Output of a DFT surrogate

[ML-r²SCAN+D4] tetraarsenic pentasulfide (As4S5) (Pna21), (100) facet: ionisation energy = 5.91 eV
[ML-r²SCAN] Zn3GaN3 (C2/c), (010) facet: ionisation energy = 4.58 eV
[ML-r²SCAN+rVV10] Co2Sb3As3 (R-3), (01-12) facet: ionisation energy = 4.92 eV
[ML-r²SCAN] Ba4Sr2Po3O12 (Pmn21), (110) facet: ionisation energy = 4.14 eV
[ML-r²SCAN+rVV10] CaSnAs2 (I-42d), (110) facet: ionisation energy = 4.71 eV
[ML-r²SCAN+rVV10] MgAlH5 (C2221), (310) surface: ionisation energy = 6.20 eV
[ML-r²SCAN+rVV10] Mg6Se7 (P-3m1), (0001) facet: ionisation energy = 6.21 eV
[ML-r²SCAN] Ca5BeO6 (C2/m), (131) surface: ionisation energy = 4.20 eV
[ML-r²SCAN] KFeSe2 (C2/c), (11-2) facet: ionisation energy = 4.79 eV
[ML-r²SCAN] MgPTe3 (R-3), (0001) surface: ionisation energy = 5.74 eV
[ML-r²SCAN] AlGa3N4 (Cm), (010) facet: ionisation energy = 5.86 eV
[ML-r²SCAN] Si3SnO6 (R-3), (0001) facet: ionisation energy = 5.34 eV
[ML-r²SCAN+rVV10] Ca3CdPd4O12 (Cmcm), (001) surface: ionisation energy = 4.95 eV
[ML-r²SCAN+rVV10] Pb2VO(SeO3)3 (P21/c), (10-1) facet: ionisation energy = 5.55 eV
[ML-r²SCAN] ZnSiS3 (Pnma), (101) facet: ionisation energy = 6.31 eV
[ML-r²SCAN] rubidium tantalate (RbTaO3) (R3m), (0001) facet: ionisation energy = 4.22 eV
[ML-r²SCAN+U+rVV10] K4U3O8(AsO4)2 (P21/c), (011) facet: ionisation energy = 5.93 eV
[ML-r²SCAN+rVV10] L-Mg2NF, (001) facet: ionisation energy = 4.24 eV
[ML-r²SCAN+rVV10] Sr2Sn3Ge3O14 (P-4), (101) surface: ionisation energy = 6.30 eV
[ML-r²SCAN+rVV10] Na2LuBiTe4 (P2), (101) facet: ionisation energy = 5.05 eV
[ML-r²SCAN] TiSc2O5 (Amm2), (100) facet: ionisation energy = 6.30 eV
[ML-r²SCAN+U] ZnNi3O4 (C2/c), (001) facet: ionisation energy = 5.07 eV
[ML-r²SCAN] TlTiF7 (P21), (001) surface: ionisation energy = 10.25 eV
[ML-r²SCAN+rVV10] MgCd2Se2S (Cmc21), (100) surface: ionisation energy = 6.48 eV
[ML-r²SCAN] HgGaSiBN4 (R3m), (11-20) facet: ionisation energy = 5.26 eV
[ML-r²SCAN] CsNaZnS2 (I-4m2), (001) surface: ionisation energy = 2.62 eV
[ML-r²SCAN] Sr2BiIrO6 (R-3), (100) facet: ionisation energy = 3.42 eV
[ML-r²SCAN+rVV10] Ba2SrO3 (Immm), (103) facet: ionisation energy = 3.25 eV
[ML-r²SCAN+rVV10] KScZr2N4 (P63/mmc), (0001) facet: ionisation energy = 1.21 eV
[ML-r²SCAN] MgZn2O3 (Cm), (010) facet: ionisation energy = 5.81 eV
[ML-r²SCAN] NO2 (Pnma), (011) surface: ionisation energy = 7.61 eV
[ML-r²SCAN] RbNaGeO3 (Pna21), (010) surface: ionisation energy = 3.82 eV